Surrogate-model predictions

Pm-3m TiIr3(100) on P63/mmc Ti(0001) | ML-predicted r2SCAN+rVV10 | work of separation 6.65 J/m2
CaO₂(001) (I4/mmm)/Mg₃Sb₂(0001) (P-3m1) junction | ML-predicted r2SCAN+rVV10 | work of separation 2.21 J/m2
Fm-3m Pt(111) on P42/mnm NiF2(101) | ML-predicted r2SCAN+rVV10 (remark: this method failed a lab check: work of separation) | work of separation 0.93 J/m2
Ca₄P₂O(110) (I4/mmm)/Cu₂ZnSiS₄(010) (Pmn2₁) junction | ML-predicted r2SCAN+rVV10 | work of separation 0.76 J/m2
Ta(110) (Im-3m)/Cr₅B₃(101) (I4/mcm) junction | ML-predicted r2SCAN+rVV10 | work of separation 5.79 J/m2
Cmcm ZrSi2(001) on Fm-3m La(111) | ML-predicted r2SCAN+rVV10 | work of separation 2.65 J/m2
Au(100) (Fm-3m)/PdSb₂(100) (Pa-3) junction | ML-predicted r2SCAN+rVV10 | work of separation 1.72 J/m2
InGaSb₂(112) (P-4m2) [zincblende (110)]/GaSb(110) (F-43m) junction | ML-predicted r2SCAN+rVV10 | work of separation 1.28 J/m2
SrSe(100) (Fm-3m)/KN₃(001) (I4/mcm) junction | ML-predicted r2SCAN+rVV10 | work of separation 0.42 J/m2
HoTe(100) (Fm-3m)/TmN(100) (Fm-3m) junction | ML-predicted r2SCAN+rVV10 (remark: this method failed a lab check: work of separation) | work of separation 0.96 J/m2
Cmcm BaPd(111) on Cmcm ScGe2(010) | ML-predicted r2SCAN+rVV10 | work of separation 1.99 J/m2
TmAu(100) (Pm-3m)/VTc(100) (Pm-3m) junction | ML-predicted r2SCAN+rVV10 | work of separation 3.7 J/m2
SrPd₂(110) (Fd-3m)/TaC(100) (Fm-3m) junction | ML-predicted r2SCAN+rVV10 | work of separation 2.21 J/m2
Nb(110) (Im-3m)/DyH₂(111) (Fm-3m) junction | ML-predicted r2SCAN+rVV10 | work of separation 2.3 J/m2
P63/mmc Os(0001) on Im-3m Nb(110) | ML-predicted r2SCAN+rVV10 | work of separation 5.69 J/m2
R-3m Sb(0001) on R-3m Th3N4(0001) | ML-predicted r2SCAN+rVV10 (remark: this method failed a lab check: work of separation) | work of separation 0.5 J/m2
Mn₂Au(001) (I4/mmm)/LaSn₃(100) (Pm-3m) junction | ML-predicted r2SCAN+rVV10 | work of separation 2.76 J/m2
Ru₅Si₃(010) (Pbam)/HfSi(110) (Pnma) junction | ML-predicted r2SCAN+rVV10 | work of separation 4.52 J/m2
Bi₄Se₃(0001) (R-3m)/RhSi(111) (P2₁3) junction | ML-predicted r2SCAN+rVV10 | work of separation 1.45 J/m2
SnO2-terminated BaSnO₃(001) (cubic perovskite type) covered by Zr(0001) | ML-predicted r2SCAN+rVV10 (remark: this method failed a lab check: a work of adhesion's change between two substrates) | work of separation 3.78 J/m2
CdF₂(110) (fluorite type) covered by Ru(0001) | ML-predicted r2SCAN+rVV10 (remark: this method failed a lab check: a work of adhesion's change between two substrates) | work of separation 1.41 J/m2
P-3m1 Ac2O3(01-11) on R-3c Al2O3(01-12) | ML-predicted r2SCAN+rVV10 | work of separation 1.57 J/m2
AgYTe₂(100) (P-42₁m)/LiCl(100) (Fm-3m) junction | ML-predicted r2SCAN+rVV10 | work of separation 0.17 J/m2
Au(111) (Fm-3m)/Ni₃N(0001) (P6₃22) junction | ML-predicted r2SCAN+rVV10 | work of separation 3.39 J/m2